1. zirconium digermanide in No. 191, (11-22) face: ML-r2SCAN vacuum work function 4.25 eV
2. V4AlSn in No. 65, (110) face: ML-r2SCAN vacuum work function 4.35 eV
3. Li3In7 in No. 186, (0001) face: ML-r2SCAN vacuum work function 3.73 eV
4. DyHfN2 in No. 166, (01-18) face: ML-r2SCAN vacuum work function 1.72 eV
5. Au4AlP10 in No. 160, (10-14) face: ML-r2SCAN vacuum work function 5.25 eV
6. Ni3InSn5 in No. 191, (0001) face: ML-r2SCAN vacuum work function 4.15 eV
7. Ta6VMn5 in No. 65, (110) face: ML-r2SCAN vacuum work function 4.07 eV
8. Ba6Rh in No. 62, (001) face: ML-r²SCAN+rVV10 vacuum work function 2.36 eV
9. Cu2Pd2Pt5 in No. 139, (107) face: ML-r2SCAN vacuum work function 5.38 eV
10. WSb2 in P4/nmm, (111) surface: ML-r²SCAN+rVV10 vacuum work function 4.54 eV
11. Nb4Ga2C in No. 55, (010) face: ML-r2SCAN vacuum work function 4.01 eV
12. Hf2Mo3B6 in No. 65, (111) face: ML-r2SCAN vacuum work function 4.29 eV
13. VCu2Au3 in P4/mmm, (110) surface: ML-r2SCAN vacuum work function 4.77 eV
14. Ca2PdAlO6 in No. 14, (001) face: ML-LDA vacuum work function 5.08 eV
15. Ca42PrZnP14Pt7 in No. 7, (210) face: ML-r²SCAN+rVV10 vacuum work function 2.81 eV
16. PrZnP in No. 129, (001) face: ML-r2SCAN vacuum work function 3.57 eV